Learned estimates of DFT results for materials that may not exist

We ran ML-r2SCAN+rVV10 with HSE06 band edges on Pnma Ni3B(001) on I-42d CuAlS2(101) (remark: this method failed a lab check) and found that its Schottky barrier Φ_p is 1.32 eV.

When Cmcm YGe(111) on P21/c As2S3(010) is calculated with ML-r2SCAN+rVV10 with HSE06 band edges (remark: this method failed a lab check), the Schottky barrier Φ_p is 1.47 eV.